Approximate values from a learned model for possibly hypothetical materials (not simulated directly):

## Ag2 As1 Na1 S4 in I4̄2m
ML-DFT-r2SCAN results
hole effective mass: 0.88 m₀

## ordered CuAlTe₁.₅S₀.₅ in C2
ML-r2SCAN+rVV10 results
remark: without LO-TO splitting
highest phonon wavenumber at q = 0 (without LO–TO splitting): 396 cm^-1

## F8 Li24 O1 S7 in R3
ML-r2SCAN, without spin-orbit coupling, over all directions results
me*: 0.62 m₀

## H2 O14 Pd1 S4 in P2₁/c
ML-DFT-r2SCAN results
bulk elastic modulus: 19.6 GPa

## C8H12IN3 in P-1
ML-r2SCAN+rVV10 results
formation energy from the elements: -0.09 eV/atom

## Ca1 Re6 Sc1 Zn7 in C2
ML-DFT-r2SCAN results
bulk elastic modulus: 162 GPa

## Ba1 O6 Sb2 Sn1(0001) surface in R3̄
ML-DFT-r2SCAN results
IP: 4.47 eV

## Co1 S3 Tl1 Zr1 in P4̄2₁c, V_S defect
an ML model of the study of a defect (r2SCAN+rVV10, against HSE06's band edges) results
remark: further charges may be stable
formation energy of the defect with the Fermi level at mid-gap, under growth conditions that favour it: 2.03 eV

## zinc silicon diarsenide (ZnSiAs₂) in I4̄2d, Al_Si defect
ML-DFT-HSE06 results
remark: further charges may be stable
charge-state transition level (-/0) referenced to the VBM: 0.04 eV

## Cl4 Cs2 I2 Pa1 in I4/mmm
ML-r2SCAN+rVV10 results
shear modulus G: 7.5 GPa

## Fe₂CuGe₂ on 6H-SiC(0001̄)
ML-r2SCAN with HSE06 band edges results
remark: this method failed a lab check
n-type Schottky barrier height: 1.25 eV

## As3 Sc1 W1 in Cmmm
ML-DFT-r2SCAN results
estimated bandgap energy: 0.00 eV